Machine-learning estimates, not calculations

Cr₃Si(110) on a RbHoSe₂(10-14) substrate | ML-predicted r²SCAN+rVV10 (remark: this method failed a lab check: work of separation) | interfacial work of separation: 1.6 J m-2
P6/mmm HfB2(0001) on F-43m InP(111)A | ML-predicted r²SCAN+rVV10 (remark: this method failed a lab check: work of separation) | interfacial work of separation: 3.16 J m-2
CuPd(110) in contact with K-terminated KMgF₃(001) (cubic perovskite structure) | ML-predicted r²SCAN+rVV10 (remark: this method failed a lab check: a work of adhesion's change between two substrates) | interfacial work of separation: 0.38 J m-2
Pnma TiSi(110) on Fd-3m MgCu2(100) | ML-predicted r²SCAN+rVV10 | interfacial work of separation: 2.58 J m-2
PtIn₂(111) on a RbLaO₂(0001) substrate | ML-predicted r²SCAN+rVV10 (remark: this method failed a lab check: work of separation) | interfacial work of separation: 0.32 J m-2
TiAl(110) on a MnF₂(100) substrate | ML-predicted r²SCAN+rVV10 (remark: this method failed a lab check: work of separation) | interfacial work of separation: 1.54 J m-2
Rh(111) on a Cd(0001) substrate | ML-predicted r²SCAN+rVV10 | interfacial work of separation: 2.79 J m-2
Os(0001) in contact with B-terminated ReB₂(0001) (rhenium diboride structure) | ML-predicted r²SCAN+rVV10 (remark: this method has passed no lab check, and failed one on pairs that react) | interfacial work of separation: 4.64 J m-2